Machine-learning estimates, not calculations

niobium arsenide (103) grown on niobium-tin(110) was studied in ML-predicted r2SCAN+rVV10, where its work of interfacial separation equals 3.61 J/m^2. Fd-3m LaNi2(110) on P-4m2 InGaSb2(112) [zincblende (110)] was studied in ML-predicted r2SCAN+rVV10 (remark: this method failed a lab check: work of separation), where its work of interfacial separation equals 2.27 J/m^2. R-3m As(0001) on I41/amd BaCu2O2(100) was studied in ML-predicted r2SCAN+rVV10 (remark: this method failed a lab check: work of separation), where its work of interfacial separation equals 0.64 J/m^2. Within ML-predicted r2SCAN+rVV10, titanium diselenide (0001) grown on titanium(0001) is found to have a work of interfacial separation of 2.67 J/m^2. FeAl6(100) grown on titanium dioxide (110) (P42/mnm) was studied in ML-predicted r2SCAN+rVV10 (remark: this method failed a lab check: work of separation), where its work of interfacial separation equals 1.52 J/m^2. Within ML-predicted r2SCAN+rVV10, tantalum triselenide (001) grown on Ti3Ge(110) is found to have a work of interfacial separation of 1.96 J/m^2. molybdenum disilicide (110) grown on sodium magnesium fluoride (010) was studied in ML-predicted r2SCAN+rVV10 (remark: this method failed a lab check: work of separation), where its work of interfacial separation equals 0.67 J/m^2. Within ML-predicted r2SCAN+rVV10, cubic niobium nitride (100) grown on BaMg2As2(10-11) (remark: this method failed a lab check: work of separation) is found to have a work of interfacial separation of 0.9 J/m^2. Within ML-predicted r2SCAN+rVV10, hexagonal cobalt(10-10) grown on TmIn3(100) is found to have a work of interfacial separation of 2.74 J/m^2. Fd-3m HfMo2(111) on R-3c FeBO3(0001) was studied in ML-predicted r2SCAN+rVV10 (remark: this method failed a lab check: work of separation), where its work of interfacial separation equals 3 J/m^2. dizirconium silicide (101) grown on HfRu(100) was studied in ML-predicted r2SCAN+rVV10, where its work of interfacial separation equals 4.91 J/m^2. Within ML-predicted r2SCAN+rVV10, titanium carbide (100) grown on terbium(0001) is found to have a work of interfacial separation of 2.8 J/m^2. magnesium(0001) grown on NbIr3(100) was studied in ML-predicted r2SCAN+rVV10, where its work of interfacial separation equals 4.04 J/m^2. Within ML-predicted r2SCAN+rVV10, lithium phosphide (10-10) grown on silver copper sulfide (010) is found to have a work of interfacial separation of 0.61 J/m^2. Mo2GaC(0001) grown on vanadium diboride (10-11) was studied in ML-predicted r2SCAN+rVV10, where its work of interfacial separation equals 4.93 J/m^2. Within ML-predicted r2SCAN+rVV10, Ba5Nb4O15(0001) grown on potassium sulfate (100) is found to have a work of interfacial separation of 0.69 J/m^2. Fm-3m BaO(100) on Fm-3m RbBr(110) was studied in ML-predicted r2SCAN+rVV10, where its work of interfacial separation equals 0.27 J/m^2. P63mc ZnS(0001)A [4H polytype] on R-3 SbI3(0001) was studied in ML-predicted r2SCAN+rVV10, where its work of interfacial separation equals 0.51 J/m^2. Within ML-predicted r2SCAN+rVV10, Gd2BiO2(101) grown on digallium pentatelluride (100) (remark: this method failed a lab check: work of separation) is found to have a work of interfacial separation of 0.63 J/m^2. VRh3(100) grown on Ga2AsP(100) [zincblende (110)] was studied in ML-predicted r2SCAN+rVV10 (remark: this method failed a lab check: work of separation), where its work of interfacial separation equals 3.22 J/m^2. Within ML-predicted r2SCAN+rVV10, AlB2-type yttrium disilicide (10-11) grown on hafnium silicate (101) (remark: this method failed a lab check: work of separation) is found to have a work of interfacial separation of 1.07 J/m^2. Within ML-predicted r2SCAN+rVV10, the O-ended delafossite-type PdCoO2(0001)/Al3Sc(111) interface (remark: this method has passed no lab check, and failed one on pairs that react) is found to have a work of separation (WoS) of 4.47 J/m^2. Within ML-predicted r2SCAN+rVV10, P4/nmm ZrSiS(001) on Pm-3n Mo3Si(111) is found to have a work of interfacial separation of 2.01 J/m^2. Within ML-predicted r2SCAN+rVV10, Pt3Si(11-1) grown on barium oxide (100) (remark: this method failed a lab check: work of separation) is found to have a work of interfacial separation of 1.08 J/m^2. Within ML-predicted r2SCAN+rVV10, SRO(100) grown on silver(111) is found to have a work of interfacial separation of 1.39 J/m^2. potassium antimonide (0001) grown on KPrO2(0001) was studied in ML-predicted r2SCAN+rVV10, where its work of interfacial separation equals 0.5 J/m^2. Within ML-predicted r2SCAN+rVV10, calcium zirconate (010) grown on lithium fluoride (100) is found to have a work of interfacial separation of 1.07 J/m^2. Within ML-predicted r2SCAN+rVV10, P4/mmm FePt(100) on Pa-3 ZnSe2(110) (remark: this method failed a lab check: work of separation) is found to have a work of interfacial separation of 1.91 J/m^2. Within ML-predicted r2SCAN+rVV10, magnesium stannide (110) grown on cadmium tin phosphide (110) is found to have a work of interfacial separation of 1.15 J/m^2. Within ML-predicted r2SCAN+rVV10, hafnium(0001) grown on diplatinum silicide (100) is found to have a work of interfacial separation of 4.44 J/m^2. Within ML-predicted r2SCAN+rVV10, gold(I) iodide (001) grown on thallium hexachloroplatinate (100) is found to have a work of interfacial separation of 0.17 J/m^2. Within ML-predicted r2SCAN+rVV10, the β-NaFeO2-type lithium gallate (100)/scandium(0001) interface (remark: this method failed a lab check: a work of adhesion's change between two substrates) is found to have a work of separation (WoS) of 2.96 J/m^2.